Estimated by a model fitted to DFT

At the ML-estimated HSE06 level, Te at an O site beside Mg substituting for Hf in monoclinic HfO2 shows a binding energy for all-neutral constituents of 3.95 eV.
At the surrogate HSE06 level, a single Ni interstitial next to a single Be atom replacing Al in zinc-blende AlAs [F-43m] shows an association energy for Be_Al(-1) + Ni_i(0) → Be_Al–Ni_i(-1) of 0.23 eV.
According to estimated HSE06, In at a Zn site next to an extra, interstitial Co atom in zinc-blende ZnS [F-43m] has a binding energy (positive if they attract) (Fermi level at the conduction band's bottom) of 0.52 eV.
According to surrogate HSE, a substitutional As impurity adjacent to interstitial vanadium in Si (elemental silicon) has a binding energy for neutral defects (energy released on pairing) of 0.49 eV.
According to ML-predicted r2SCAN, Zr_Be + V_Be complex with charge 0 in wurtzite BeO has a migration barrier of 2.47 eV.
At the ML-predicted HSE06 level, Sb interstitial carrying total charge +1 in Y3Al5O12 [Ia-3d] (garnet) shows a rate-limiting migration barrier of 0.77 eV.
According to ML-estimated r2SCAN, As migration by the interstitial mechanism in TiO2 [P42/mnm] (rutile, charge +3) has an energy barrier for diffusion (excluding formation) of 1.41 eV.
At the ML-predicted HSE06 level, the 1NN complex of a single Zn atom replacing Zr with one Si atom in place of a host O atom in monoclinic ZrO2 [P21/c] (remark: shallow levels aren't counted) shows a (0/-2) level measured from the valence band maximum of 3.58 eV.
At the ML-HSE06 level, N substituting for C in the first coordination shell of the Cl_C substitutional defect in 4H-SiC shows a pair binding energy at total charge +2 of -0.07 eV.
According to ML-estimated HSE06, Ge at a Hf site paired with a N atom at an interstitial site in zircon-type HfSiO4 (remark: shallow levels aren't counted) has a transition level for +3/+2 relative to the VBM of 1.25 eV.
According to surrogate HSE06, Br on S's site next to Re on Mo's site in 2H-MoS2 has a charge-conserving binding energy for Br_S(+1) + Re_Mo(+1) → Br_S–Re_Mo(+2) of -0.63 eV.
At the ML-predicted r2SCAN level, Sn in interstitial configuration [+2] in Al2O3 [R-3c] (corundum) shows a migration barrier of 2.59 eV.
At the ML-HSE06 hybrid DFT level, a defect pair of vanadium at an interstitial site and chlorine at an interstitial site in beta-Ga2O3 [C2/m, monoclinic] (remark: shallow levels aren't counted) shows a transition level above valence band (+2/+1) of 2.86 eV.
At the ML-HSE06 level, the Sb_Mg substitutional defect immediately neighbouring Sc occupying one Mg site in rock-salt MgO (remark: shallow levels aren't counted) shows a transition level above valence band (-1/-2) of 6.38 eV.
According to ML-estimated HSE06, Mo atom at an interstitial site, q = 0 in CaF2 [Fm-3m] (fluorite-type) has a migration energy of 1.18 eV.
At the ML-estimated HSE06 level, the Sc_Ga substitutional defect immediately neighbouring interstitial H in crystalline InGaZnO4, with Ga and Zn ordered in rows shows an equilibrium binding energy at the valence band's top of 0.16 eV.